A fitted model's guesses for known or invented materials:

When CrSc3O6 (R-3, No. 148) is calculated with ML-r²SCAN+U, the orientation-averaged linear expansion coefficient α(300 K) is 6.1 ×10⁻⁶ K⁻¹.